crystal & symmetry & functional & refractive-index anisotropy at 589 nm \\
\hline
P$_{13}$H$_{17}$NOS & P$\bar{1}$, No. 2 & ML-r2SCAN+rVV10 shifted to the HSE06 gap & 0.225 \\
KMnO4 & P-6 & ML-r2SCAN+rVV10 shifted to the HSE06 gap & 0.040 \\
Cs3Na2F5 & I4/mmm & ML-r2SCAN shifted to the HSE06 gap & 0.0037 \\
Cs$_{2}$ReBr$_{5}$Cl & I4mm, No. 107 & ML-r2SCAN+rVV10 shifted to the HSE06 gap & 0.057 \\
Ag$_{4}$KBr$_{5}$ & I4/m, No. 87 & ML-r2SCAN+rVV10 shifted to the HSE06 gap & 0.0130 \\
Na$_{5}$Ac$_{2}$Cu$_{3}$C$_{2}$O$_{4}$F$_{15}$ & P$\bar{1}$, No. 2 & ML-r2SCAN shifted to the HSE06 gap & 0.41 \\
La5InSe8 & I-4 & ML-r2SCAN+rVV10 shifted to the HSE06 gap & 0.125 \\
V$_{9}$(HfO$_{4}$)$_{8}$ & P$\bar{1}$, No. 2 & ML-r2SCAN+U shifted to the HSE06 gap & 0.56 \\
K2CoPbBi2 & P21 & ML-r2SCAN+rVV10 shifted to the HSE06 gap & 0.93 \\
MoTeO$_{6}$ & P2$_{1}$/c, No. 14 & ML-r2SCAN shifted to the HSE06 gap & 0.069 \\
Fe$_{3}$O$_{2}$Cl$_{4}$ & C2, No. 5 & ML-r2SCAN+U shifted to the HSE06 gap & 0.240 \\
Hf$_{2}$Sc$_{3}$Be$_{4}$F$_{25}$ & P4$_{2}$/nmc, No. 137 & ML-r2SCAN shifted to the HSE06 gap & 0.0056 \\